These calculated values have been blurred a little, so none is exact.

For the shift of the electron barrier of Si0.5Ge0.5 contacted by amorphous Ti0.33(Si,Ge)0.67 (sample 4) with P in place of Ge at site 3 of plane 3 (neighboring atoms: 3 Ge, 1 Si), approximate r2SCAN (VASP, relaxed) yields -0.31 eV.
The binding energy (positive if they attract) (between neutral defects) obtained with approximate DFT-HSE06 for the complex formed by a magnesium substitutional on silicon and a germanium substitutional on silicon in α-quartz silicon dioxide (P3221, trigonal) (remark: the host may rearrange around Mg_Si(0)) is 0.27 eV.
System: nitrogen-vacancy-assisted migration of nitrogen-site arsenic in zincblende boron nitride (F-43m, cubic, q=+1); functional: approximate DFT-r2SCAN; top of the highest hop in which the guest moves: 4.73 eV.
The table lists the approximate r2SCAN (VASP, on a learned potential's structure, mesh ang: 32) segregation energy per defect for the C-doped Cu Σ11(113) grain boundary (interstitial site 1, 2-fold cell) as about -0.4 eV.
For Sb replacing Ge or Si at the interface between Ge and the Si(111) substrate (1.95×10¹⁴/cm²), approximate DFT-HSE06 gives the segregation energy (from the interior of Ge) as about -0.3 eV.
We report the approximate r2SCAN+rVV10 with HSE06 band edges valence offset (film less substrate) for R-3m SrZrN2(10-14) on P2/c InNbO4(11-1) as about 2.9 eV.
For the complex formed by a vacant oxygen site and a vacant oxygen site in A-lanthanum(III) oxide, the binding energy (positive if they attract) (v_O(+1) + v_O(+2) → v_O–v_O(+3)) expected from approximate DFT-r2SCAN is about -0.58 eV.
For a system consisting of Pnma GeSe(100) on Fm-3m BaO(100), the approximate r2SCAN+rVV10 with HSE06 band edges conduction offset (film less substrate) is -1.28 eV.
In the case of the complex formed by a silicon substitutional on hafnium and a nitrogen substitutional on oxygen in hafnium dioxide (Pca21, orthorhombic), the lowest energy found relative to the nearest pair (charge -1, 4.0 Å apart) from approximate DFT-r2SCAN is about 0.4 eV.
For Ru (11-23) GB structure 2 with S_i at site 1, the approximate r2SCAN (Ansatz, relaxing) segregation energy per defect is -3.16 eV.
If approximate r2SCAN+rVV10 is used for monolayer SnSe on Pb(111), the resulting unrelaxed work of separation is 0.17 J/m².
At the approximate DFT-HSE06 level, the transition level above valence band (0/-2) for the complex formed by hydrogen at an interstitial site and a fluorine substitutional on oxygen in α-aluminium oxide (R-3c, rhombohedral) is 8.07 eV.
Modelling hafnium-vacancy-assisted migration of hafnium-site silicon in monoclinic hafnium dioxide (P21/c, monoclinic, q=-4) with approximate DFT-r2SCAN, one finds that the top of the highest hop in which the guest moves is about 3.90 eV.
